These calculated values have been blurred a little, so none is exact.

In the case of the cubic sodium iodide (100)/triclinic calcium pyrovanadate (101) interface, the conduction band offset ΔE$_{c}$ (positive if lower in the substrate) from approximate r2SCAN+rVV10 with HSE06 band edges is 1.45 eV.
The approximate r2SCAN+rVV10 with HSE06 band edges data give the conduction band offset ΔE$_{c}$ (positive if lower in the substrate) for the rhombohedral neodymium aluminate (0001)/tetragonal magnesium fluoride (101) interface (remark: 4f levels left out) as about -1.2 eV.
Modelling the cubic terbium nitride (100)/cubic niobium iron antimonide (110) interface (remark: 4f levels left out) with approximate r2SCAN+rVV10 with HSE06 band edges, one finds that the conduction band offset ΔE$_{c}$ (positive if lower in the substrate) is -0.7 eV.
Note that the approximate r2SCAN+rVV10 with HSE06 band edges conduction band offset ΔE$_{c}$ (positive if lower in the substrate) for Pca21 HfO2(210) on P3121 GeO2(10-10) is 0.8 eV.
For the hexagonal SrAs(10$\bar{1}$0)/hexagonal CaTa$_{4}$O$_{11}$(10$\bar{1}$2) interface, approximate r2SCAN+rVV10 with HSE06 band edges gives the conduction band offset ΔE$_{c}$ (positive if lower in the substrate) as about 0.1 eV.
Going by approximate r2SCAN+rVV10 with HSE06 band edges, the conduction band offset ΔE$_{c}$ (positive if lower in the substrate) for Cm InGa3N4(010) [wurtzite (11-20)] on P-4m2 Ga2AsP(001) [zincblende (100)] should be about -0.08 eV.
The conduction band offset ΔE$_{c}$ (positive if lower in the substrate) for R-3 Ba2BiSbO6(0001) on Fm-3m Na2S(111), according to approximate r2SCAN+rVV10 with HSE06 band edges, is about -0.8 eV.
Based on approximate r2SCAN+rVV10 with HSE06 band edges, the conduction band offset ΔE$_{c}$ (positive if lower in the substrate) for F-43m YNiBi(100) on Fm-3m PbS(100) is estimated at 1.05 eV.
We consider the orthorhombic Bi$_{2}$MoO$_{6}$(110)/tetragonal potassium azide (112) interface, for which the approximate r2SCAN+rVV10 with HSE06 band edges conduction band offset ΔE$_{c}$ (positive if lower in the substrate) is about -4.1 eV.
As for the rhombohedral gallium oxide (01$\bar{1}$2)/hexagonal zinc oxide (10$\bar{1}$0) interface, the conduction band offset ΔE$_{c}$ (positive if lower in the substrate) with approximate r2SCAN+rVV10 with HSE06 band edges comes out at 1.04 eV.
Going by approximate r2SCAN+rVV10 with HSE06 band edges, the conduction band offset ΔE$_{c}$ (positive if lower in the substrate) for the cubic magnesium oxide (100)/rhombohedral indium monoselenide (0001) interface should be about 4.3 eV.
Density functional theory with approximate r2SCAN+rVV10 with HSE06 band edges puts the conduction band offset ΔE$_{c}$ (positive if lower in the substrate) for the hexagonal molybdenum disulfide (0001)/rhombohedral yttrium oxyfluoride (0001) interface at -4.02 eV.
With approximate r2SCAN+rVV10 with HSE06 band edges, the conduction band offset ΔE$_{c}$ (positive if lower in the substrate) for the cubic cadmium sulfide (110)/cubic Sr$_{3}$BiN(110) interface is about -0.43 eV.
Note that the approximate r2SCAN+rVV10 with HSE06 band edges conduction band offset ΔE$_{c}$ (positive if lower in the substrate) for the orthorhombic Ag$_{2}$BaSnS$_{4}$(010)/orthorhombic Ag$_{3}$PSe$_{4}$(010) interface is about 0.43 eV.
